According to ML-r²SCAN, zirconium titanium nitride (ZrTi2N4) [Cmcm, No. 63] has a 66 component of the elastic stiffness tensor in Voigt notation of 170.4 GPa.
At the ML-r²SCAN level, LaRhAgGa2 [P4/nmm] shows a 66 component of the elastic stiffness tensor in Voigt notation of 33.1 GPa.
At the ML-r²SCAN level, Cr2Cu2Ag [P4/mbm] shows a 66 component of the elastic stiffness tensor in Voigt notation of 60.9 GPa.
At the ML-r²SCAN level, Pt2TaMn3 [P4/mmm] shows a 66 component of the elastic stiffness tensor in Voigt notation of 84.9 GPa.
At the ML-r2SCAN+rVV10 level, C16H32In2N4 [P-1, No. 2] shows a 66 component of the elastic stiffness tensor in Voigt notation of 5.4 GPa.
According to ML-r2SCAN+rVV10, KTeCN [P21/c] has a 66 component of the elastic stiffness tensor in Voigt notation of 6.5 GPa.
According to ML-r²SCAN, La2MgVNi2Rh [P4mm] has a 66 component of the elastic stiffness tensor in Voigt notation of 33.0 GPa.
At the ML-r²SCAN level, strontium platinum tin silicide (SrPt2SnSi) [P4/nmm, No. 129] shows a 66 component of the elastic stiffness tensor in Voigt notation of 23.5 GPa.